Machine-learning estimates for real and hypothetical materials.

ML-r²SCAN with HSE06 band edges run on silver bismuth diselenide [R-3m, rhombohedral], Zn replacing Bi (remark: further charges may be stable) finished: (0/1−) acceptor level above the valence band = 0.00 eV